None of the values below was calculated or measured; each is a machine-learned estimate of what the named method would yield. Some random noise has been added.

Within the ML-predicted HSE06 approximation, the neutral binding energy (referenced to the two isolated neutral defects, positive if pairing is favoured) for a defect pair in orthorhombic Si2N2O with the Cl_O substitutional defect next to the W-on-N substitution takes the value 3.9 eV.
Using ML-predicted r2SCAN, we find that the relaxed separation work (lower of the values for leaving the impurity on the film or on the substrate) for the Mg(0001)-on-YF3(010) (β-YF3 structure) interface carrying C at 8.1 atoms per nm² (remark: not checked against measurements) is 0.55 J/m2.
ML-predicted r2SCAN+rVV10 puts the relaxed work of adhesion for In(101) bonded to Ta-ended TaN(0001) (tungsten carbide structure) with S at a dose of 1.0e15 cm^-2 in between (remark: this method has passed no lab check, and failed one on pairs that react) at 0.4 J/m2.
In the case of the interface between Bi(0001) and Mo2N(100) (anti-anatase structure) containing 8.9e14 atoms/cm² of S (remark: not checked against measurements), the interfacial work of separation (both surfaces relaxed, impurity retained by the one that binds it more strongly) from ML-predicted r2SCAN is about 0.11 J/m2.
For Te at a site normally held by O as a nearest neighbour of interstitial S in anatase TiO2 (remark: all defects neutral), the defect-defect binding energy at the ML-predicted HSE06 level of theory is 1.32 eV.
The ML-predicted HSE06 number for the pair binding energy (neutral charge states, negative if unbound) of a single Ni interstitial and substitutional La on neighbouring sites in Ge is 1.72 eV.
We report the ML-predicted r2SCAN minimum segregation energy (interface minus semiconductor interior, at the most favourable site) for the Er/Si(110) heterointerface hosting the As-on-Si substitution (remark: an idealized interface) as -1.39 eV.
Modelling an overlayer of Bi(0001) on anti-rutile-type Ti2N(101) with an amount of F equivalent to 1.29 ML at the buried interface (remark: not checked against measurements) with ML-predicted r2SCAN, one finds that the impurity-modified work of separation is 0.1 J/m2.
Note that the ML-predicted HSE06 pair binding energy (energy of the isolated neutral defects minus that of the neutral pair) for a defect pair in SiGe (F-43m) with the Mg-on-Si substitution next to the Co-on-Ge substitution is 0.9 eV.
Applied to one Cl atom in an interstitial position at the ZrGe (FeB type)/Si(001) interface (remark: an idealized interface), ML-predicted r2SCAN gives the best-site segregation energy (interface minus semiconductor interior) as -3.9 eV.
In the case of substitutional Al at the interface of Er3Si5 (AlB2 type with ordered vacancies) on Ge(001) (remark: an idealized interface), the interfacial dopant segregation energy from ML-predicted r2SCAN is -0.8 eV.
Note on one Hf atom adsorbed on the sheet in the first coordination shell of the Mo monovacancy in monolayer MoSe2: binding energy (drop in energy from two distant neutral defects to one neutral pair) with ML-predicted HSE06 is 6.4 eV.
For an extra Mo atom between lattice sites at the Si(110) face beneath a layer of Lu (remark: an idealized interface), we find the ML-predicted r2SCAN segregation energy (final minus initial energy as the dopant leaves the semiconductor interior for the best interface site) to be -1.8 eV.
For the 1NN complex of Sr on a host lattice site with In on a host lattice site in Si (Fd-3m), the defect-pair binding energy (all species neutral, positive for attraction) expected from ML-predicted HSE06 is 0.9 eV.
Our ML-predicted r2SCAN estimate of the bulk-to-interface transfer energy (dopant energy at the best interface site minus that in the semiconductor) for a single C atom replacing Si at the junction of Cr and Si(111) (remark: an idealized interface) is -1.12 eV.
If ML-predicted HSE06 is used for interstitial Au with Sc at a site normally held by Ce as its nearest neighbour in CeO2 (Fm-3m), the resulting neutral binding energy (referenced to the two isolated neutral defects, positive if pairing is favoured) is about 0.95 eV.
The ML-predicted HSE06 complex binding energy (sum of the two neutral formation energies minus that of the neutral pair) for a single Pt interstitial and substitutional Y on the Ge site side by side in germanium is 2.4 eV.
